Si vacancy in SiSnO4 (space group Cm) was studied in ML-r2SCAN with HSE06 band edges (remark: further charges may be stable), where its acceptor level (0/1-) below Ec equals 1.89 eV. Mg_Al in Ag2AlGaTe4 (space group No. 82) was studied in ML-r2SCAN+rVV10 with HSE06 band edges (remark: further charges may be stable), where its acceptor level (0/1-) below Ec equals 1.62 eV. Al_Ti in MgO3Ti (space group No. 148) was studied in ML-r2SCAN with HSE06 band edges (remark: further charges may be stable), where its acceptor level (0/1-) below Ec equals 4.05 eV. N_Te in Se3TeZn4 (space group No. 215) was studied in ML-HSE06 (remark: further charges may be stable), where its acceptor level (0/1-) below Ec equals 2.03 eV. Within ML-DD-RSH-CAM, Ni on Ge's site in Na2HgGeO2S2 (space group C2) (remark: further charges may be stable) is found to have an acceptor level (0/1-) below Ec of 2.08 eV. F_S in AsCu4FrS4 (space group No. 4) was studied in ML-HSE06 (remark: further charges may be stable), where its acceptor level (0/1-) below Ec equals 1.00 eV. Within ML-DD-RSH-CAM, Vac_S in S4Sc2Ti (space group No. 227) (remark: further charges may be stable) is found to have an acceptor level (0/1-) below Ec of 0.13 eV. Within ML-r2SCAN+rVV10 with HSE06 band edges, Eu_Al in AlAs2Ga (space group No. 115) (remark: further charges may be stable) is found to have an acceptor level (0/1-) below Ec of 0.94 eV.